Properties predicted by machine learning for known or invented materials (not simulated directly)

Calculations on Ir(111) on a C-terminated W2C(110) (ζ-Fe2N type) substrate with ML-r2SCAN+rVV10 yield a metal–substrate distance of 1.83 Å.
Calculations on the monoclinic Cu2GeS3(010)/scheelite CaWO4(101) interface with ML-r2SCAN+rVV10 with HSE06 band edges yield an electron barrier from CaWO4 into Cu2GeS3 of -1.47 eV.
Calculations on Sr3CdFe4B4O16 (P3) (at 300 K) with ML-r2SCAN+U yield an anharmonic linewidth/frequency (heat-capacity-weighted, %) of 4.42.
With ML-r2SCAN, we obtain for Sr32LaY3Mg2 (P3) a P-wave velocity V_P of 2.88 km s⁻¹.
Calculations on Ca3BiRhS6 (P-1) with ML-r2SCAN+U yield a predicted derivative of the band gap with respect to ln V of 0.67 eV.
With ML-r2SCAN, we obtain for Mg2Ni3Ge3Pd6Rh4 (Fmmm) a minimum unscreened plasma energy over polarizations of 3.08 eV.
With ML-r2SCAN+U, we obtain for Mn4BeAs2O8 (C2/c) a vibrational contribution to the free energy at 600 K of -52 meV per atom.
With ML-HSE06, we obtain for a niobium atom occupying a hafnium lattice site (NbHf) in Hf3N4 (I-43d) (remark: further charges may be stable) an E_c − ε(+1/0) of 0.23 eV.
With ML-r2SCAN + SOC, we obtain for PbBNbO5 (P3121) a spin-splitting energy ΔE (VB) of 2.87 meV.
Calculations on SrTiCoSi2 (I-4m2) with ML-r2SCAN yield an elastic tensor component C33 of 124 GPa.
Calculations on Ba2Ag4Ge5 (Fmmm) with ML-r2SCAN yield an Im ε_inter at ħω = 2 eV of 15.9.
With ML-r2SCAN+rVV10, we obtain for Ca2PdSb2 (C2/m) an elastic tensor component C11 of 88 GPa.
With ML-r2SCAN, we obtain for the (010) surface of Hf2TiGe3O12 (P2/c) a half the trace of the surface stress tensor (tensile positive) of 1.69 N/m.
Calculations on Ba2Au3AgGe4 (P-4m2) with ML-r2SCAN yield an absorption cross section per unit volume of a small sphere in water from 400 to 700 nm of 22.6 μm²/μm³.
With ML-r2SCAN+rVV10, we obtain for Ba2CaSnSe4 (P2/m) a vibrational contribution to the free energy at 1000 K of -508 meV per atom.
With ML-r2SCAN+rVV10, we obtain for Cs5GeAs3 (Pnma) a predicted band gap with SOC of 0.94 eV.